Machine-learning estimates, not calculations

Calculations on the body-centered cubic Ta (110)/rhombohedral NiS (02-21) interface with estimated r2SCAN+rVV10 yield a work per unit area to separate the interface into two free surfaces of 4.3 J m-2.

With estimated r2SCAN+rVV10, we obtain for the AlB2-type ThNi2 (10-10)/tetragonal AgGaS2 (110) interface (remark: this method failed a lab check: work of separation) a work per unit area to separate the interface into two free surfaces of 2.29 J m-2.

Calculations on the cubic Laves phase LuIr2 (100)/tetragonal Ca4Sb2O (001) interface with estimated r2SCAN+rVV10 (remark: this method failed a lab check: work of separation) yield a work per unit area to separate the interface into two free surfaces of 1.79 J m-2.

Calculations on R-3m B6O(01-12) on R-3m KLaO2(10-14) with estimated r2SCAN+rVV10 yield a work per unit area to separate the interface into two free surfaces of 1.53 J m-2.

With estimated r2SCAN+rVV10, we obtain for Fm-3m Ir(110) on Fd-3m Co3O4(110) (remark: this method failed a lab check: work of separation) a work per unit area to separate the interface into two free surfaces of 2.78 J m-2.

Calculations on the tetragonal WSi2 (001)/FeB-type TiB (101) interface with estimated r2SCAN+rVV10 yield a work per unit area to separate the interface into two free surfaces of 4.53 J m-2.

With estimated r2SCAN+rVV10, we obtain for the cubic RbF (100)/cubic AgCl (100) interface a work per unit area to separate the interface into two free surfaces of 0.44 J m-2.

With estimated r2SCAN+rVV10, we obtain for the body-centered cubic W (111)/hexagonal MgB2 (10-11) interface a work per unit area to separate the interface into two free surfaces of 3.52 J m-2.

With estimated r2SCAN+rVV10, we obtain for the cubic AlAs (100)/tetragonal ThOS (001) interface a work per unit area to separate the interface into two free surfaces of 1.16 J m-2.

Calculations on a film of Au (111) on rutile-structured ZnF2 (100) with estimated r2SCAN+rVV10 (remark: this method has passed no lab check, and failed one on pairs that react) yield a reversible work per unit area to separate the interface into two free surfaces of 0.39 J m-2.

Calculations on the NaCl-type PaN (111)/hexagonal LaGa2 (0001) interface with estimated r2SCAN+rVV10 yield a work per unit area to separate the interface into two free surfaces of 3.07 J m-2.

Calculations on the Td-TaIrTe4 (001)/cubic ThN (111) interface with estimated r2SCAN+rVV10 yield a work per unit area to separate the interface into two free surfaces of 1.9 J m-2.

Calculations on the cubic Fe (110)/cubic YIr2 (110) interface with estimated r2SCAN+rVV10 yield a work per unit area to separate the interface into two free surfaces of 3.96 J m-2.

Calculations on the tetragonal MoO2 (101)/orthorhombic YSi (001) interface with estimated r2SCAN+rVV10 yield a work per unit area to separate the interface into two free surfaces of 2.18 J m-2.

With estimated r2SCAN+rVV10, we obtain for the TiSi2 (001) [Fddd]/β-Ta2N (0001) interface a work per unit area to separate the interface into two free surfaces of 4.88 J m-2.

Calculations on the fcc Cu (100)/trigonal BaMg2Bi2 (0001) interface with estimated r2SCAN+rVV10 (remark: this method failed a lab check: work of separation) yield a work per unit area to separate the interface into two free surfaces of 1.56 J m-2.

With estimated r2SCAN+rVV10, we obtain for the hexagonal NbAu2 (10-10)/C15 PrPt2 (100) interface a work per unit area to separate the interface into two free surfaces of 3.98 J m-2.

Calculations on P6/mmm CoSn(10-10) on Fd-3m C(111) with estimated r2SCAN+rVV10 (remark: this method failed a lab check: work of separation) yield a work per unit area to separate the interface into two free surfaces of 4.5 J m-2.

Calculations on Pmn21 AgCd2GaS4(110) on Fm-3m CaO(100) with estimated r2SCAN+rVV10 yield a work per unit area to separate the interface into two free surfaces of 0.48 J m-2.

With estimated r2SCAN+rVV10, we obtain for the 3C-Ag (110)/bcc Cr (111) interface a work per unit area to separate the interface into two free surfaces of 2.65 J m-2.

With estimated r2SCAN+rVV10, we obtain for the orthorhombic KCuO2 (110)/trigonal HfS2 (0001) interface a work per unit area to separate the interface into two free surfaces of 0.28 J m-2.

With estimated r2SCAN+rVV10, we obtain for Pt3Sn(111) on PtSi(011) (MnP structure) (remark: this method has passed no lab check, and failed one on pairs that react) a reversible work per unit area to separate the interface into two free surfaces of 2.95 J m-2.

With estimated r2SCAN+rVV10, we obtain for the body-centered cubic Nb (110)/cubic Ta3Al2C (100) interface a work per unit area to separate the interface into two free surfaces of 4.4 J m-2.

With estimated r2SCAN+rVV10, we obtain for the α-Li2O (111)/rhombohedral RbTbSe2 (0001) interface a work per unit area to separate the interface into two free surfaces of 0.2 J m-2.

Calculations on the tetragonal MnO2 (110)/SiC (110) [F-43m] interface with estimated r2SCAN+rVV10 yield a work per unit area to separate the interface into two free surfaces of 2.17 J m-2.

With estimated r2SCAN+rVV10, we obtain for the orthorhombic Ni3B (011)/rhombohedral GeTe (11-20) interface (remark: this method failed a lab check: work of separation) a work per unit area to separate the interface into two free surfaces of 2.75 J m-2.

With estimated r2SCAN+rVV10, we obtain for the hexagonal MoP (0001)/orthorhombic SrBi2Ta2O9 (110) interface (remark: this method failed a lab check: work of separation) a work per unit area to separate the interface into two free surfaces of 1.87 J m-2.

With estimated r2SCAN+rVV10, we obtain for the fcc Cu (110)/chalcopyrite CuBS2 (103) interface (remark: this method failed a lab check: work of separation) a work per unit area to separate the interface into two free surfaces of 1.53 J m-2.

Calculations on P63/mmc Sr(0001) on Cmcm MgTi2O5(001) with estimated r2SCAN+rVV10 (remark: this method failed a lab check: work of separation) yield a work per unit area to separate the interface into two free surfaces of 1.67 J m-2.

Calculations on the hexagonal Cd (10-10)/cubic CoSi2 (111) interface with estimated r2SCAN+rVV10 yield a work per unit area to separate the interface into two free surfaces of 1.59 J m-2.

Calculations on the β-Ta2N (10-10)/monoclinic V2Se9 (110) interface with estimated r2SCAN+rVV10 (remark: this method failed a lab check: work of separation) yield a work per unit area to separate the interface into two free surfaces of 2.91 J m-2.

With estimated r2SCAN+rVV10, we obtain for Fd-3m MgCu2(100) on Fm-3m Al(100) a work per unit area to separate the interface into two free surfaces of 2.53 J m-2.